AlN(10-10)/Mo interface | ML-r²SCAN | areal energy density of the interface 2.9 J m-2
Pt3Sn(111)/Hf-terminated SrHfO3(101) interface | ML-r2SCAN+rVV10 (remark: this method failed a lab check) | interfacial work of separation 1.4 J m-2
Li5Ca5As2P3 in No. 9, tellurium substitutional on lithium (Te_Li) | ML-HSE06 (remark: further charges may be stable) | (-1/0) defect level above the top of the valence band 1.0 eV
Gd3In2Se5Br5 in I-4 | ML-r2SCAN+rVV10 | ΔH_f -1.6 eV atom⁻¹
Mg2Cu5Zn5 in No. 47, (111) facet | ML-PBEsol | work function φ 4.3 eV
Ta(110)/MoB(112) interface | ML-r2SCAN+rVV10 (remark: this method failed a lab check) | interfacial work of separation 5.1 J m-2
I4/mmm In(101) on Fm-3m Ca(100) | ML-r2SCAN+rVV10 (remark: this method failed a lab check) | interfacial work of separation 1.6 J m-2
Zr5Sn3SeSO14 in No. 4 | ML-HSE06 | high-frequency relative permittivity 4.8
YZn(100) on top of Ba5Sb4(100) | ML-r2SCAN+rVV10 with HSE06 band edges (remark: this method failed a lab check) | n-type Schottky barrier height 0.2 eV
indium in nickel at 750 K | ML-r²SCAN | grain boundary segregation free energy -0.7 eV
Ba3U2NpO9 in No. 12 | ML-r2SCAN+U | high-frequency relative permittivity 4.8
Sr3ZrTi2O9 in No. 12 | ML-r²SCAN | ε_∞ (r2SCAN) 5.1
C4H4CdN6S4 in No. 15 | ML-r2SCAN+rVV10 | hole effective mass 7 m_e
AlSb(110)/Ge(111) interface | ML-r2SCAN+rVV10 with HSE06 band edges | ΔE_v (AlSb relative to Ge) -0.7 eV
a-Ag14Ge13Sb35Te38 | ML-r2SCAN+rVV10 (remark: a learned potential made the glass) | Young's modulus E 31 GPa
TiMn9Co8 in No. 12, (Co_Ti + Ti_Co) defect complex, charge: 0 | ML-r²SCAN | antisite pair formation energy (nearby sites) 0.1 eV
Fm-3m NaBr(100) on Fm-3m ZrO2(111) | ML-r2SCAN+rVV10 (remark: this method failed a lab check) | interfacial work of separation 0.3 J m-2
CaYV2O6 in No. 6 | ML-r2SCAN+U | modulus of rigidity 97 GPa
AgMg2GaS4 in I-42m, Ga vacancy | ML-r2SCAN with HSE06 band edges (remark: further charges may be stable) | (-1/0) defect level above the top of the valence band 1.5 eV
a-Mg0.54Al0.41Ti0.05O1.255 | ML-HSE06 (remark: a learned potential made the glass) | estimated E_g including tail states 4.7 eV
GaTeF in No. 58 | ML-r2SCAN+rVV10 | conduction-band effective mass 0.4 m_e
a-Si0.39Ta0.36La0.14Zr0.11O2.11 | ML-r2SCAN+rVV10 (remark: a learned potential made the glass) | mass density ρ_m 5.3 g/cm³
Ag3BiS4 in No. 121 | ML-r²SCAN | resistivity ρ at 300 K 102 μΩ·cm
La10In8PtRhAu8 in P4/mmm | ML-r²SCAN | modulus of rigidity 26 GPa